Surrogate-model predictions

surrogate r2SCAN gives the interstitial Fe atom [+3] in SiC (3C) a rate-limiting migration barrier of 3.02 eV. surrogate HSE06 predicts that the complex formed by vanadium at an interstitial site and N at an interstitial site in monoclinic HfO<sub>2</sub> has a pair binding energy (N<sub>i</sub><sup>+2</sup> + vanadium<sub>i</sub><sup>+3</sup> → (N<sub>i</sub>–vanadium<sub>i</sub>)<sup>+5</sup>, positive if bound) of -1.08 eV.